Estimates from a network trained on simulations

With ML-r2SCAN+rVV10, we obtain for the (010) surface of As2Pd2Pt17Rh12 (Cm, monoclinic) a specific surface energy of 2.31 J m⁻².
Calculations on the (101) surface of La3SiN4F (Pnma, orthorhombic) with ML-r2SCAN+D4 yield an E_vac − E_VBM of 3.26 eV.
With ML-r2SCAN, we obtain for the (2-1-12) surface of ZnPtTeO6 (P312, trigonal) a specific surface energy of 1.25 J m⁻².
With ML-r2SCAN+rVV10, we obtain for Ir(111) on top of Ti2N(111) (remark: this method failed a lab check) an interfacial work of separation of 4.45 J m⁻².
Calculations on CoAgZn2 (P4/mmm) with ML-r2SCAN yield a Drude plasma frequency of 5.23 eV.
With ML-r2SCAN+U, with HSE06's ε∞, we obtain for CaNiGe2Bi18S3O30 (R3, rhombohedral) a static dielectric constant ε_0 of 36.7.
With ML-r2SCAN, we obtain for Ni4Rh2Pt3 (C2/m, monoclinic) an E_f of -0.05 eV/atom.
Calculations on a C_i center in MgHgSi2As4 (I-4, tetragonal) with an ML model of the study of a defect (r2SCAN, against HSE06's band edges) (remark: further charges may be stable) yield a formation energy of the defect with the Fermi level at mid-gap, under growth conditions that favour it of 4.01 eV.
Calculations on the (101) surface of CrScSi (C2, monoclinic) with an ML model of the study of adsorption in HSE06+D4 (starting from r2SCAN's structures) yield a HSE06+D4 adsorption energy of hydrogen of -1.22 eV.
Calculations on Fm-3m ScN(100) on Pm-3m SrHfO3(100) with ML-r2SCAN+rVV10 (remark: this method failed a lab check) yield an interfacial work of separation of 1.97 J m⁻².
Calculations on Pd(111) on top of Sr-terminated SrHfO3(010) with ML-r2SCAN+rVV10 (remark: this method failed a lab check) yield an interfacial work of separation of 1.15 J m⁻².
Calculations on Hg2Cd3O4(OH)Cl (C2/m) with ML-HSE06 yield an estimated energy gap of 2.15 eV.
With ML-HSE06, we obtain for Sr3Al2Si3O12 (Ia-3d, cubic) a high-frequency relative permittivity of 3.01.
With ML-r2SCAN+rVV10, we obtain for amorphous silicon aluminum oxynitride (Si0.92Al0.08O0.603N0.905) (remark: a learned potential made the glass) a per-atom formation energy of -1.74 eV/atom.
With ML-r2SCAN, we obtain for a substitutional vanadium impurity at the Mo site in MoSe2 (molybdenum diselenide) (P63/mmc, hexagonal) (remark: further charges may be stable) a (0/-1) CTL above the VBM of 0.17 eV.
Calculations on the (10-12) surface of Ti2SiC MAX phase with ML-r2SCAN yield a workfunction of 3.35 eV.
With an ML model of a learned potential, we obtain for amorphous Ge0.63S0.19As0.18 a ρ of 4.47 g/cm³.
With ML-HSE06 with spin–orbit coupling, we obtain for the interface of ZnO with InxAl1−xN (x = 0.25) grown on GaN(0001) (remark: this method failed a lab check) a VBO (ZnO − In0.25Al0.75N) of 0.28 eV.
Calculations on Ni4B3 deposited on GaSb(110) with ML-r2SCAN yield an interfacial energy σ of 0.95 J m⁻².
Calculations on ZrMo2(111) deposited on Cu3NbSe4(110) with ML-r2SCAN+rVV10 with HSE06 band edges (remark: this method failed a lab check) yield an electron injection barrier of 0.75 eV.
Calculations on BaAgAcTe3 (P21/m, monoclinic) with ML-r2SCAN and r2SCAN+rVV10 yield a high-frequency relative permittivity of 6.97.
Calculations on ScAs on ZnO(10-10) with ML-r2SCAN yield an interfacial energy σ of -1.57 J m⁻².
With ML-BEEF-vdW, on RPBE's structures, we obtain for the (121) surface of V2Co2Rh (Ibam, orthorhombic) a BEEF-vdW adsorption energy of CH3 of 0.13 eV.
With ML-r2SCAN, we obtain for CuInV4S8 (I-4m2, tetragonal) an electron effective mass m* of 3.3 mₑ.
Calculations on LiInS2 (lithium thioindate) (R3m, rhombohedral) with ML-r2SCAN yield an E_f of -1.08 eV/atom.
Calculations on the (10-14) surface of SrGdGe4Rh6 (P63/mmc, hexagonal) with ML-r2SCAN yield a workfunction of 3.96 eV.
Calculations on the GeBi2S4 bilayer with ML-r2SCAN+rVV10 (remark: this method failed a lab check) yield a work of adhesion of 0.285 J m⁻².
Calculations on RaY10Ge9O34 (P-31m) with ML-r2SCAN yield a Tr(κ_L)/3 of the isotopically pure material at 300 K (BTE, r2SCAN functional) of 3.4 W/m-K.
Calculations on Ti2CrCoAs2 (P21/m, monoclinic) with ML-r2SCAN yield an estimated energy gap of 0.00 eV.
With ML-r2SCAN, we obtain for amorphous Co80Hf6Fe3Zr11 (remark: a learned potential made the glass; the modulus is about 15% above a fully relaxed glass's) an E of 142 GPa.
With ML-r2SCAN, we obtain for HfGa2 deposited on Si(110), with Ag segregated at the interface an interfacial energy σ of 0.97 J m⁻².
Calculations on Sc4Ti3O12 (Pc) with ML-r2SCAN+U yield an E_f of -3.64 eV/atom.